Estimated by a model fitted to DFT

Within ML-DFT-r2SCAN, N migration by the interstitial mechanism in Cu2O (space group Pn-3m) (cuprite, charge +3) is found to have a migration barrier of 0.97 eV. The Fe–vacancy pair moving on the Y sublattice in rhombohedral YOF (charge state -3) was studied in ML-DFT-r2SCAN, where its migration barrier equals 2.89 eV. Within ML-predicted DFT-HSE06, Mn(i) migration in 4H-SiC (charge state +2) is found to have a migration barrier of 2.99 eV. Within surrogate DFT-HSE06, Lu migration by the vacancy mechanism in CaF2 (space group Fm-3m) (fluorite-type, on Ca's site, paired with a vacancy of Ca, charge -1) is found to have a migration barrier of 2.86 eV. Within ML-estimated DFT-r2SCAN, As(i) migration in bixbyite Sc2O3 (charge state +5) is found to have a migration barrier of 2.31 eV. W migration by the interstitial mechanism in ZnTe (space group F-43m) (zinc-blende, charge 0) was studied in ML-DFT-HSE06, where its migration barrier equals 1.15 eV. Fe(i) migration in monoclinic ZrO2 (charge state +1) was studied in ML-DFT-HSE06, where its migration barrier equals 2.71 eV. Within ML-DFT-r2SCAN, Pd(i) migration in polar orthorhombic HfO2 (charge state +2) is found to have a migration barrier of 2.17 eV. Within ML-estimated DFT-r2SCAN, Ni(i) migration in zinc-blende GaP (charge state +1) is found to have a migration barrier of 0.38 eV. Within estimated DFT-r2SCAN, the Br–vacancy pair moving on the O sublattice in rhombohedral LiTaO3 (charge state +3) is found to have a migration barrier of 2.25 eV. Within ML-DFT-r2SCAN, C migration by the vacancy mechanism in AlAs (space group F-43m) (zinc-blende, on As's site, paired with a vacancy of As, charge +2) is found to have a migration barrier of 2.37 eV. Within surrogate DFT-HSE06, Y migration by the interstitial mechanism in C (space group Fd-3m) (diamond-cubic, charge +3) is found to have a migration barrier of 2.73 eV. Ge(i) migration in bixbyite Y2O3 (charge state +2) was studied in ML-predicted DFT-HSE06, where its migration barrier equals 1.68 eV. Within ML-predicted DFT-HSE06, N(i) migration in bixbyite In2O3 (charge state +1) is found to have a migration barrier of 2.04 eV. Au(i) migration in zinc-blende BAs (charge state -1) was studied in ML-predicted DFT-r2SCAN, where its migration barrier equals 1.19 eV. Within estimated DFT-HSE06, the Cl–vacancy pair moving on the O sublattice in hexagonal La2O3 (charge state +1) is found to have a migration barrier of 2.76 eV.